According to ML-BEEF-vdW, on RPBE's structures, the Pt<sub>2</sub>SiPd (1 1 1) surface (P4/mmm) has an adsorption energy ΔE_H calculated with the BEEF-vdW functional of -0.5 eV.